A fitted model's guesses for materials that may not exist:

MnPt4Cr in Pmma by ML-r2SCAN => formation energy -0.46 eV per atom
K1 Mg1 O4 V1 in Pna2₁ by ML-r2SCAN => electronic permittivity 2.68
amorphous Sb58Ge5Te37 by ML-r2SCAN with HSE06's shift (remark: a learned potential made the glass; this method failed a lab check) => predicted Tauc gap 0.34 eV
Co1 O8 Sn1 Ta2 in Cmcm by ML-r2SCAN+U+rVV10 (remark: without LO-TO splitting) => highest zone-center phonon frequency 868 cm⁻¹
Ru2 Si2 Sr1 in Fddd, (101) surface by ML-RPBE => adsorption energy of OH by RPBE -1.16 eV
a-SiO₂/a-HfO₂ interface with Eu–In oxide interlayer (cation ratio 50:50, total cation dose 3.6×10¹⁴ cm⁻²) by ML-r2SCAN (remark: a learned potential made the glass; this method failed a lab check; the HfO2 is largely crystalline) => threshold shift -0.300 V
melt-quenched amorphous Nb-B-O-N (cation ratio Nb:B = 92:8, N/(N+O) = 0.17) by ML-r2SCAN+rVV10 (remark: a learned potential made the glass) => Young's modulus 88 GPa
FePd9In2 in P4/mmm by ML-PBEsol => shear modulus 52 GPa
CaAg on a CdZnTe₂ (001) substrate by ML-r2SCAN => interface energy -1.76 J/m²
Li2 Mg2 Mo2 O9 in P-3c1 by ML-r2SCAN => shear modulus 53 GPa
Au1 Cu1 Sb2 in P-3m1 by ML-r2SCAN, quasi-harmonic to first order => mean linear thermal expansion at 300 K by r2SCAN 16.7 10⁻⁶/K
Zr on a GaSb (001) substrate by ML-r2SCAN => interface energy -0.85 J/m²
Zr in P6₃/mmc, silicon dissolved at low concentration by ML-r2SCAN => heat of solution from its element -0.98 eV
melt-quenched amorphous ZrMgYOx (Zr:Mg:Y = 58:35:7) by ML-r2SCAN+rVV10 (remark: a learned potential made the glass) => formation energy -3.47 eV/atom
As2 Ba1 Mn4 Te2 in I4/mmm, Vac(Te) defect by ML-HSE06 (remark: further charges may be stable) => transition level above valence band (+1/0) 0.71 eV
Bi2 La1 Mg4 O12 Ta1 in P2/m by ML-r2SCAN => predicted band gap 0.61 eV
Hf1 O6 Ti2 in P4₂/mnm, (110) surface by an ML model of the study of adsorption in HSE06 (starting from r2SCAN's structures) => adsorption energy of H by HSE06 -0.39 eV
Pd (110)/MoTe₂ monolayer by ML-r2SCAN+rVV10 => unrelaxed work of separation 1.70 J/m²
P63mc AlN(11-20) on R-3m Ta4As2Te7(0001) by ML-r2SCAN+rVV10 with HSE06 band edges => valence offset (film less substrate) -1.36 eV
melt-quenched amorphous MgTaOx (Mg:Ta = 65:35) by ML-r2SCAN (remark: a learned potential made the glass) => static dielectric constant 14.3
Fe2CoPt in P4/mmm, (112) surface by ML-r2SCAN+rVV10 => surface energy 2.51 J/m²
Cl6 Fr2 Rb1 Sc1 in Fm-3m by ML-r2SCAN+rVV10 => mean electron effective mass 5.6 electron masses
amorphous SiO₂–HfO₂ dielectric stack incorporating a layer of Dy–U–O with cation fractions of 75% Dy and 25% U by ML-r2SCAN (remark: a learned potential made the glass; this method failed a lab check; the HfO2 is largely crystalline) => threshold shift -0.263 V
P4/mmm NbRu(111) on Fdd2 Sr3P4(010) by ML-r2SCAN+rVV10 with HSE06 band edges (remark: this method failed a lab check) => electron barrier 0.48 eV